A fitted model's guesses for possibly hypothetical materials (not calculations).

When amorphous Al2O3 with a Sc3Bi overlayer is calculated with ML-DFT (r2SCAN) (remark: a learned potential made the glass), the work of separation W_sep without relaxation is 2.64 J/m^2.

When the Bi2Te3 monolayer/Ag (100) interface is calculated with ML-r2SCAN+rVV10 with HSE06 band edges (remark: this method failed a lab check), the Schottky barrier to the conduction band is -0.81 eV.

When the Pb_La–La_Pb double antisite in PbLa2Ge2 [Cmmm] (charge: 0) is calculated with ML-DFT (r2SCAN), the ΔE for site exchange of a nearby atom pair is 2.28 eV.

When ScCu4Y5 [P4/mmm] is calculated with ML-DFT (r2SCAN), the formation enthalpy is -0.14 eV per atom.

We ran ML-DFT (r2SCAN) on Hf2RbN3 [P-62m] and found that its shear modulus μ is 77 GPa.

When the (10-12) surface plane of Y2CTe [P6_3/mmc] is calculated with ML-r2SCAN+rVV10, the E_vac − E_F is 2.81 eV.

When the (001) surface plane of Ho5S7 [C2/m] is calculated with ML-DFT (r2SCAN), the E_vac − E_F is 3.82 eV.

We ran ML-r2SCAN+rVV10 on amorphous Si50Al50 oxynitride with 22% N (remark: a learned potential made the glass) and found that its ΔE_f is -2.60 eV per atom.

We ran ML-DFT (r2SCAN) on HfNb2Tc [Immm] and found that its free-carrier plasma frequency is 5.84 eV.

We ran an ML model of a dielectric-dependent hybrid with spin–orbit coupling on the Na0.5K0.5NbO3/LaAlO3 interface, pseudomorphic on K0.5Na0.5NbO3(001) (remark: this method failed a lab check) and found that its electron barrier from K0.5Na0.5NbO3 into LaAlO3 is 2.34 eV.

We ran ML-HSE06 with spin–orbit coupling on the Al0.4375In0.5625P/Al0.3125In0.6875As0.8125Sb0.1875 interface, pseudomorphic on GaAs(001) (remark: this method failed a lab check) and found that its hole barrier from In0.5625Al0.4375P into Al0.3125In0.6875As0.8125Sb0.1875 is -1.08 eV.

We ran ML-hybrid DFT (HSE06) on Mg_Sc in ScAgSe2 [I-42d] (remark: further charges may be stable) and found that its acceptor ionization energy (−/0) is 0.16 eV.

When dilute-limit Zr incorporation in bcc tantalum metal is calculated with ML-DFT (r2SCAN), the solution energy referenced to the solute's elemental chemical potential is 0.67 eV.

We ran ML-r2SCAN+U on TiMnCa4O8 [Cmmm] and found that its predicted bandgap is 2.21 eV.

When Mg17LaBa [R3m] is calculated with ML-DFT (r2SCAN), the free-carrier plasma frequency is 2.83 eV.

We ran ML-r2SCAN+rVV10 on AgCdF4 [I4/mcm] (at 300 K) and found that its phonon thermal conductivity of the isotopically pure crystal is 3.09 W/(m·K).

When the interface between FeB4 and β-Ga2O3 (-201) is calculated with ML-DFT (r2SCAN), the interfacial energy is 1.08 J/m^2.

When MgAg4Ge2S7 [Cc] is calculated with ML-DFT (r2SCAN), the high-frequency dielectric constant ε_∞ (r2SCAN) is 6.24.

We ran ML-DFT (r2SCAN) on the (010) surface plane of FeMnB6 [Cm] and found that its E_vac − E_F is 4.95 eV.

We ran ML-DFT (r2SCAN) on SiO2/HfO2 (amorphous, oxide dipole layer with Tl/In = 75/25) (remark: a learned potential made the glass; this method failed a lab check; the HfO2 is largely crystalline) and found that its ΔVt is -1.008 V.

When Ag8NbLi4KTe8 [P3] is calculated with ML-r2SCAN+rVV10, the formation enthalpy is -0.48 eV per atom.

When the Ge/MgTe0.125S0.875 interface, pseudomorphic on Si(110) is calculated with ML-HSE06 with spin–orbit coupling (remark: this method failed a lab check), the electron barrier from Ge into MgS0.875Te0.125 is 0.32 eV.

When Ti4PN2 [Cmcm] is calculated with ML-r2SCAN+rVV10, the shear modulus μ is 122 GPa.

When PtPdLaSr [Amm2] is calculated with ML-DFT (r2SCAN), the free-carrier plasma frequency is 4.10 eV.

We ran ML-r2SCANh on HZO [I4_1md] and found that its static k value is 34.1.

We ran ML-r2SCAN+rVV10 on CdDyKTe3 [Cmcm] and found that its static k value is 13.1.

When N_O in Nb3YO9 [C2/c] is calculated with ML-r2SCAN with HSE06 band edges (remark: further charges may be stable), the acceptor ionization energy (−/0) is 2.07 eV.

When the (201) surface plane of Ni6Cu3Al2Ca5 [P4/mbm] is calculated with ML-DFT (r2SCAN), the NH3 adsorption energy using the regularized-restored SCAN (r²SCAN) functional is -0.84 eV.

When AlInP2 (100) [zincblende (110)] covered by InBr (010) is calculated with ML-r2SCAN+rVV10 with HSE06 band edges, the hole barrier from InBr into AlInP2 is 0.38 eV.

We ran ML-r2SCAN with hybrid band edges on amorphous Si0.8Ga0.2O1.9 on Ge7Sn (remark: a learned potential made the glass; this method failed a lab check) and found that its CBO (Si0.8Ga0.2O1.9 relative to Ge7Sn) is 3.71 eV.

We ran ML-DFT (r2SCAN) on the (010) surface plane of copper(II) selenate [P-1] (from the bulk band edges) and found that its IP is 7.86 eV.

When the PbSnO3/Bi0.5Y0.5ScO3 interface, pseudomorphic on LaAl0.25Sc0.75O3(001) is calculated with an ML model of a dielectric-dependent hybrid with spin–orbit coupling (remark: this method failed a lab check), the hole barrier from PbSnO3 into Y0.5Bi0.5ScO3 is -0.29 eV.